At the ML-r2SCAN+rVV10 level, BiNi2Se3 (P-3m1) shows a reflectance (550 nm) of 57.5 %.
According to ML-r²SCAN, Al2CoGa3 (P63/mmc) has a reflectance (550 nm) of 62.2 %.
According to ML-r²SCAN, BeCd3O4 (I4/mmm) has a reflectance (550 nm) of 19.6 %.
According to ML-r²SCAN, Al2CuHf6 (P-62m) has a reflectance (550 nm) of 53.6 %.
According to ML-r²SCAN, Mn3Ti2Zr3 (P6mm) has a reflectance (550 nm) of 55.8 %.
According to ML-r²SCAN, AsBa3La2Si4Zn3 (Imm2) has a reflectance (550 nm) of 43.5 %.
According to ML-r²SCAN, Sr2Ca (R-3m) has a reflectance (550 nm) of 69.3 %.
According to ML-r²SCAN, V4PdAlN2 (P-6m2) has a reflectance (550 nm) of 57.3 %.
According to ML-r²SCAN, LaMgSi (P4/nmm) has a reflectance (550 nm) of 50.7 %.
According to ML-r²SCAN, Au5BaCa2Cu2La4 (P4/mmm) has a reflectance (550 nm) of 58.0 %.
At the ML-r²SCAN level, Mo4NbV5 (P4/mmm) shows a reflectance (550 nm) of 59.6 %.
At the ML-r2SCAN+rVV10 level, NiS6V2 (C2/m) shows a reflectance (550 nm) of 39.7 %.